| Compound | Symmetry | Theory | Shear elastic modulus [GPa] |
|---|---|---|---|
| Ta17AgLi18O36 | Amm2 | ML-r²SCAN | 110 |
| Sc4CSb2 | I4/mmm | ML-GGA-PBEsol | 47.2 |